Estimates, from a fitted model

Each compound, then its ML-estimated thermal conductivity [W m⁻¹ K⁻¹]
zirconium aluminum oxide Zr2Al2O7 | 3.52
Yb2CBr2 | 2.10
niobium phosphide Nb3P2 | 14.0
CaTl3V3NiO11 | 1.33
CaNi2Sb2 [P-3m1] | 29.7
YSbIr | 8.7
cerium calcium oxide CeCaO3 | 4.51
GaCuO0.1S1.9 | 3.56
KSi6Cl18O | 1.10
CsScS2 [R-3m] | 1.86
magnesium selenide MgSe3 [No. 113] | 1.52
K8NiGe3O11 | 1.48
vanadium cerium oxide V12CeO4 | 6.1
lithium nickel phosphide LiNi6P4 | 15.9
PbSe2O3 | 1.11
PdAs2S6 | 7.5